Note: every value here is a machine-learned estimate of the named method's result; none was calculated or measured. Some random noise has been added.

In the case of the interface between Sn(100) and B-ended HfB2(0001) (aluminium diboride structure) containing 2.9e14 F atoms per square centimetre (remark: not checked against measurements), the film-substrate work of separation (including relaxation, with the impurity remaining on the surface where it is more stable) from estimated r2SCAN is about 1.4 J/m².
Property: impurity-modified work of separation; system: an overlayer of Ba(110) on Ta2Si(112) (CuAl2 structure) with 4.6e14 atoms/cm² of C at the buried interface (remark: this method has passed no lab check, and failed one on pairs that react); estimated r2SCAN+rVV10 value: 2.5 J/m2.
System: the YCu2/Si(111) interface with N substituting for Si (remark: an idealized interface); functional: estimated r2SCAN; interfacial segregation energy (energy at the preferred interface site, taking the semiconductor interior as zero): -2.36 eV.
For Al-ended V2AlC(0001) (211 MAX structure) coated with TiAl(101), with O impurities at 9.9e14 cm⁻² at the boundary (remark: this method has passed no lab check, and failed one on pairs that react), the relaxed work of adhesion expected from estimated r2SCAN+rVV10 is 1.5 J/m2.
Method: estimated HSE06; property: binding energy (energy released when two neutral defects form a neutral pair); structure: Sc at a site normally held by Si as a nearest neighbour of a single Nb atom replacing Si in silicon; value: 3.5 eV.
Note that the estimated HSE06 defect-pair binding energy for a substitutional S atom as a nearest neighbour of interstitial Hf in germanium (remark: all defects neutral) is about 2.15 eV.
Here the neutral-interstitial binding energy for H at an interstitial site added to the dopant-decorated vacancy Bi2V in germanium is given by estimated HSE06 as 2.21 eV.
Estimated r2SCAN predicts the interface segregation energy for a single Ta interstitial at the Si(001) face beneath a layer of amorphous Ta0.6Si0.4O2.3 (remark: an idealized interface; a learned potential made the glass) to be 0.1 eV.
Note that the estimated r2SCAN+rVV10 impurity-modified work of separation for an interface holding an amount of N equivalent to 0.17 ML between CuAu(101) and Co2Si-type Ni2Si(210) (remark: this method has passed no lab check, and failed one on pairs that react) is 2.5 J/m2.
With the estimated r2SCAN+rVV10 functional, the film-substrate work of separation (including relaxation, with the impurity remaining on the surface where it is more stable) for the RuAl(110)/rhombohedral perovskite-type LaAlO3(10-14) interface after the addition of an amount of Al equivalent to 0.17 ML (remark: this method failed a lab check: a work of adhesion's change between two substrates) works out to 1.25 J/m².
The predicted relaxed work of adhesion for Cu(111) deposited over C at 11.1 atoms per nm² on rock salt-type TiN(110) (remark: not checked against measurements), using estimated r2SCAN, is 1.9 J/m².
Q: What is the estimated HSE06 pair dissociation energy (energy needed to split the neutral pair into isolated neutral defects) for the nearest-neighbour pair of Sc at an interstitial site and S at a site normally held by O in Y2O3? A: about 0.4 eV.
According to estimated HSE06, the binding energy of the added interstitial for F at an interstitial site attached to a complex of one vacancy and two Al on adjoining lattice sites in Ge (remark: all defects neutral) equals 3.73 eV.
[estimated HSE06] The complex binding energy (sum of the two neutral formation energies minus that of the neutral pair) for the Ca-on-Ti substitution and the P_Ti substitutional defect side by side in TiO2 (P42/mnm) is 3.59 eV.
